* tetragonal AuPaO4 (I41/amd, no. 141), (110) surface plane, from the bulk band edges: ML-r2SCAN ionization potential 6.88 eV
* rhombohedral Al2O3(0001) covered by Ra(110): ML-r2SCAN+rVV10 with HSE06 band edges (remark: this method failed a lab check) electron barrier 2.81 eV
* cubic Rh3Au (Pm-3m, no. 221): ML-r2SCAN resistivity at 300 K 10.3 μΩ cm
* Cu(001)–wolframite-structured InTaO4(−111) interface: ML-r2SCAN+rVV10 with HSE06 band edges electron barrier 1.97 eV
* hexagonal Ti2NiZn3 (P63/mmc, no. 194), (10-12) surface plane: ML-r2SCAN surface energy 1.84 J/m2
* monolayer GeS on TiSe2: ML-r2SCAN+rVV10 unrelaxed work of separation 0.32 J/m²
* Cu3Au(111)–β-YF3-structured YF3(001) interface: ML-r2SCAN+rVV10 (remark: this method failed a lab check) work of separation 0.59 J/m²
* GaAs(001) with an Au2Ga overlayer: ML-r2SCAN with HSE06 band edges (remark: this method failed a lab check) electron barrier 0.83 eV
* orthorhombic Nb4RuIr3 (Pmmm, no. 47): ML-r2SCAN bulk modulus 270 GPa
* Cd2Be2TeSe3 (C2), at 300 K: ML-r2SCAN+rVV10 isotopically pure lattice thermal conductivity 6.3 W/(m K)
* SrTi15O31 (P1): ML-r2SCAN electron effective mass 10.2 m_e
* amorphous Ti0.9B0.1O1.95 on InAs: ML-r2SCAN with hybrid band edges (remark: a learned potential made the glass; this method failed a lab check) electron barrier 2.00 eV
* amorphous B54Cu30H16 (1.640 g/cc): ML-r2SCAN (remark: a learned potential made the glass) static dielectric constant 11.3
* CsSnCl3 (P21/c), temperature: 300: ML-r2SCAN mean lattice thermal conductivity with one isotope of each element at 300 K by the Boltzmann equation in r2SCAN 0.302 W/(m K)
* cubic ScZrFeRu (F-43m, no. 216): ML-r2SCAN plasma frequency 4.33 eV
* orthorhombic Ti2AuGa3 (Imm2, no. 44), (010) surface plane: an ML model of the study of adsorption in HSE06 (starting from r2SCAN+rVV10's structures) adsorption energy of CO by HSE06 -1.39 eV